Calculated results with some random noise added

compound, symmetry, system, functional, remark, ε(+3/+2) above the valence band maximum [eV]
monoclinic HfO2, P21/c, nearest-neighbour configuration of the W_Hf substitutional defect and a single O interstitial, approximate HSE06, W_Hf–O_i(+2) is lower with its parts further apart, 0.86